Formula & Space group & Case & Method & Remark & Result \\
\hline
Mg4Sc5Ti3S16 & R-3m & - & ML-r2SCAN & - & average electron effective mass 1.52 m₀ \\
non-crystalline Ge13S41Si6Te40 & - & - & ML-r2SCAN with HSE06's shift & a learned potential made the glass; this method failed a lab check & estimated Tauc-plot optical bandgap 0.90 eV \\
Cd0.6875Zn0.3125Se/AlSb0.5As0.5 heterostructure on InP(001) & - & - & ML-HSE06+SOC & this method failed a lab check & electron barrier from Zn0.3125Cd0.6875Se into AlAs0.5Sb0.5 0.93 eV \\
non-crystalline Al38Se34Te28 & - & - & ML-r2SCAN+rVV10 & a learned potential made the glass & Young's modulus of elasticity 31.5 GPa \\
In0.1875Al0.8125As0.875Sb0.125/GaP0.1875As0.8125 heterostructure on GaAs(001) & - & - & ML-HSE06+SOC & this method failed a lab check & hole barrier from In0.1875Al0.8125As0.875Sb0.125 into GaAs0.8125P0.1875 -0.07 eV \\
non-crystalline Ge25S12Sb8Se55 & - & - & ML-r2SCAN+rVV10 & a learned potential made the glass & energy of formation ΔEf -0.20 eV atom⁻¹ \\
Ir3Te8 & R-3 & - & ML-r2SCAN+rVV10 & - & bulk modulus B 86 GPa \\
CNTa2 & P63/mmc & nitrogen interstitial migration, path: the easiest & ML-r2SCAN on a learned potential's paths & - & activation barrier for hopping 1.56 eV \\
CaNb6InO10 & I-4m2 & - & ML-r2SCAN & - & bulk modulus B 172 GPa \\
YSb3S6 & P21/m & at 300 K & ML-r2SCAN+rVV10 & - & κ_lat without phonon-isotope scattering 1.66 W/(m K) \\
Na3S6SbSc2(100) surface & C2/m & - & ML-r2SCAN & - & γ_surf 0.39 J m-2 \\
Mg2CdO3 & Cmc21 & temperature: 300 & ML-r2SCAN & - & r2SCAN-BTE orientationally averaged lattice thermal conductivity at room temperature in the isotopically pure limit 18.0 W/(m K) \\
Cu7O49P2Sn8Te7 & P-1 & - & ML-r2SCAN & - & average electron effective mass 8.6 m₀ \\
a-Cu6Ni71W23 & - & - & ML-r2SCAN & a learned potential made the glass & mass per unit volume 12.40 g/cm3 \\
FLi2NdO2 & P21/m & - & ML-r2SCAN & - & εs 12.6 \\
Au(111) on Na2O(111) & - & - & ML-r2SCAN+rVV10 with HSE06 band edges & - & electron injection barrier 2.64 eV \\